Machine-learning estimates, not calculations

With surrogate HSE06, we obtain for Va_S–Si_Mo in 2H-MoS₂ (remark: shallow levels aren't counted) a transition level ε(−1/0) measured from the VBM of 0.18 eV. Calculations on Crᵢ–Al_Ga in zinc-blende GaAs with ML-HSE06 (remark: shallow levels aren't counted) yield a transition level ε(0/+1) measured from the VBM of 0.99 eV. Calculations on Va_O–N_O in monoclinic HfO₂ with ML-HSE06 yield a binding energy of the complex (N_O⁻¹ + Va_O⁰ → (N_O-Va_O)⁻¹, positive if bound) of 0.08 eV. With surrogate HSE06, we obtain for Cuᵢ–C_Al in α-Al₂O₃ in R3̄c (remark: shallow levels aren't counted) a transition level ε(+2/+3) measured from the VBM of 2.11 eV. With ML-estimated HSE06, we obtain for vanadium at the C position adjacent to B at the Si position in 4H-SiC (remark: shallow levels aren't counted) a transition level ε(0/+1) measured from the VBM of 0.77 eV. With ML-HSE06, we obtain for As on O's site next to Cu on Ga's site in β-Ga2O3 in C2/m a binding energy of the complex (As_O⁰ + Cu_Ga⁻¹ → (As_O-Cu_Ga)⁻¹, positive if bound) of 1.45 eV. Calculations on Oᵢ–Sr_Si in beta-Si₃N₄ in P6₃/m with estimated HSE06 yield a binding energy of the complex (p-type limit, E_F = E_v, positive if bound) of 1.82 eV. Calculations on I migration by the interstitial mechanism in SiO2 in P3221 (α-quartz, charge -1) with ML-HSE06 yield a migration barrier of 0.34 eV. Calculations on W interstitial migration in monoclinic ZrO₂ in P2₁/c (charge state +3) with ML-predicted HSE06 yield a migration barrier of 2.74 eV. Calculations on Clᵢ–Ga_In in bixbyite In₂O₃ with ML-estimated HSE06 (remark: shallow levels aren't counted) yield a transition level ε(+1/+2) measured from the VBM of 0.14 eV. Calculations on Mg on Ga's site next to Te on N's site in wurtzite GaN in P63mc with surrogate HSE06 yield a binding energy of the complex (Mg_Ga⁰ + Te_N⁺² → (Mg_Ga-Te_N)⁺², positive if bound) of 1.68 eV. Calculations on Coᵢ–P_C in diamond (C) with ML-HSE06 yield a binding energy of the complex (P_C⁺¹ + Coᵢ⁰ → (P_C-Coᵢ)⁺¹, positive if bound) of 0.05 eV.